README: all listed values are machine-learned estimates of what the stated method would give and should not be cited as calculations or measurements. Some random noise has been added.

In the case of an interstitial S atom bound to the vacancy-centred As2V cluster in Si, the incremental binding energy (separate cluster and interstitial minus the combined complex, all neutral) from ML-HSE06 is 3.7 eV.
The ML-HSE06 functional places the binding energy Eb for neutral pair from neutral constituents (isolated defects minus complex) for the Ni–Cr complex (Ni_i–Cr_i) in zinc-blende SiGe (alloy in an ordered configuration) at 0.9 eV.
Note that the ML-HSE06 binding energy (positive = bound) for neutral pair from neutral constituents for a Cu–As defect pair (Cuᵢ–As(Ge)) in zinc-blende SiGe (modeled as an ordered alloy) is about 0.2 eV.
With the ML-HSE06 functional, the complex binding energy (positive means attraction) for neutral defects for interstitial Ni next to substitutional As (Ni_i–As_Si) in Si-I works out to 0.9 eV.
For a system consisting of a Cl–Cu defect pair (Cl_i–Cu_i) in diamond cubic silicon (Fd-3m), the ML-HSE06 binding energy Eb (neutral defects, isolated defects minus complex) is 0.0 eV.
Applied to a Ge-site vacancy paired with a Cu atom occupying a Si lattice site (VGe–CuSi) in zincblende SiGe (atomically ordered alloy), ML-HSE06 gives the Eb (neutral pair from neutral constituents, energy released on pairing) as 1.1 eV.
This section concerns the Al4V cluster in diamond-cubic Ge after capturing interstitial Na, whose attachment energy (one extra neutral interstitial joining a neutral cluster, positive if bound) in ML-HSE06 is 1.0 eV.
The ML-HSE06 binding energy (positive if they attract) (between neutral defects) for a pair made of a substitutional Sn dopant and an interstitial Cr atom in diamond-cubic Ge (Fd-3m, No. 227) is about 0.0 eV.
For the cumulative binding energy for the As3MgV complex in Ge (remark: all defects neutral), the ML-HSE06 value is about 6.5 eV.
Note that the ML-HSE06 incremental interstitial binding energy for the defect in diamond cubic Si made by adding interstitial Ni to the dopant-decorated vacancy Bi2V (remark: all defects neutral) is about 1.98 eV.
Q: What is the ML-HSE06 binding energy (neutral pair from neutral constituents, energy cost of separating the pair) for interstitial zinc paired with manganese on a lattice site in Si? A: 1.95 eV.
System: interstitial Hf next to interstitial Pt in zinc-blende SiGe (F-43m, an ordered alloy); functional: ML-HSE06; Eb (neutral defects, positive = bound): 1.5 eV.
For a system consisting of diamond-cubic Ge (Fd-3m) containing interstitial Cr attached to the S4V complex (remark: all defects neutral), the ML-HSE06 incremental interstitial binding energy is about 1.48 eV.
Entry for an Ag–Au defect pair (Ag_{Ge}–Au_{i}) in zinc blende Si0.5Ge0.5 (long-range-ordered alloy): ML-HSE06 pairing energy (energy cost of separating the pair) for neutral pair from neutral constituents = 2.1 eV.
The ML-HSE06 result for the total association energy (energy released when the vacancy and all dopants come together, all species neutral) of the dopant-decorated vacancy Bi2V in diamond cubic Si (Fd-3m) is 3.9 eV.
